MoPt2Si3/boron phosphide (001) Schottky junction by ML-r2SCAN with HSE06 band edges (remark: this method failed a lab check) -> electron Schottky barrier 1.3 eV
silver(001) coating on β-YF3-type yttrium fluoride (111) by ML-r2SCAN+rVV10 with HSE06 band edges -> electron Schottky barrier 4.1 eV
MgPt10Bi [Pmmm] by ML-HSE06 hybrid DFT -> estimated Eg 0.0 eV
CuCdAuSiSe4 [I-4] by ML-HSE06 + spin-orbit coupling -> effective mass of holes 0.8 m0
Pa6Ti6Sb7 [P21/c] by ML-r2SCAN meta-GGA -> room-temperature resistivity 151 μΩ·cm
VPtAs [R3m], (01-18) surface by ML-RPBE -> OH adsorption energy using the revised PBE functional of Hammer, Hansen and Nørskov -0.7 eV
NaGaSn7 [P-43m] by ML-r2SCAN+rVV10 -> estimated Eg 0.0 eV
YIn3/Cd2SeTe(110) Schottky junction by ML-r2SCAN meta-GGA -> interface energy per unit area -0.2 J/m2
CuZrSnS4 [Imma] by ML-r2SCAN meta-GGA -> intraband plasma frequency 2.5 eV
amorphous HfTiBaSiOx (Hf:Ti:Ba:Si = 55:33:6:6) by ML-r2SCAN+rVV10 (remark: a learned potential made the glass) -> ρ 7.0 g/cc
Ba7Sm14Ni8TeO39 [P-1] by ML-r2SCAN+U (remark: without LO-TO splitting) -> highest phonon wavenumber at q = 0 (without LO–TO splitting) 665 cm-1
NdPt2B2C [I4/mmm] by ML-r2SCAN meta-GGA (remark: 4f levels left out) -> estimated Eg 0.0 eV
ScCo9Si4 [I4/mcm] by ML-r2SCAN meta-GGA -> E_f -0.4 eV per atom
LiBaNpO5 [P4mm] by ML-r2SCAN meta-GGA (remark: without LO-TO splitting) -> highest phonon wavenumber at q = 0 (without LO–TO splitting) 775 cm-1
BiP5 [P2_1/m], Bi–P exchange defect, charge: 0 by ML-r2SCAN meta-GGA -> formation energy of a close antisite pair 0.9 eV
Y4Ga2Sn7Pd6 [R-3m] by ML-r2SCAN meta-GGA -> shear elastic modulus 29 GPa
amorphous SiAlZrTaOx (Si:Al:Zr:Ta = 49:22:21:8) by ML-r2SCAN+rVV10 (remark: a learned potential made the glass) -> ρ 3.5 g/cc
NaScNiF6 [P4_2nm] by ML-r2SCAN+U -> bulk modulus B 78 GPa
Ir(001) on PbF2(110) (fluorite structure) by ML-r2SCAN+rVV10 with HSE06 band edges -> electron Schottky barrier 2.9 eV
SrZn2Ga6Ge5 [R3], (10-11) surface plane by ML-r2SCAN meta-GGA -> OH adsorption energy using the regularized-restored SCAN (r²SCAN) functional -1.1 eV
film of aluminum titanate (011) on chromium aluminum carbide (10-10) by ML-r2SCAN+rVV10 (remark: this method failed a lab check) -> W_sep 1.1 J/m2
Ta2Se/aluminum nitride (10-10) Schottky junction by ML-r2SCAN with HSE06 band edges (remark: this method failed a lab check) -> electron Schottky barrier 2.7 eV
BaAlZnGaRh [R-3] by ML-r2SCAN meta-GGA -> estimated Eg 0.0 eV
fcc scandium, iridium dissolved at low concentration by ML-r2SCAN meta-GGA -> solution energy relative to the elemental solute -1.9 eV